Machine-learning estimates, not calculations

{"formula": "hexagonal LaZn5(0001) with a hexagonal lanthanum(0001) overlayer", "xc": "ML-r²SCAN+rVV10", "separation work [J m-2]": 2.59}
{"formula": "tetragonal molybdenum dioxide (001) with a cubic zirconium carbide (100) overlayer", "xc": "ML-r²SCAN+rVV10", "separation work [J m-2]": 2.68}
{"formula": "tetragonal Sr2ZnN2(110) with a cubic silver(111) overlayer", "xc": "ML-r²SCAN+rVV10", "remark": "this method failed a lab check: work of separation", "separation work [J m-2]": 1.05}
{"formula": "CuAu(101)–Si-ended trivanadium silicide (111) interface", "xc": "ML-r²SCAN+rVV10", "remark": "this method has passed no lab check, and failed one on pairs that react", "ideal work of separation (W_sep) [J m-2]": 3.13}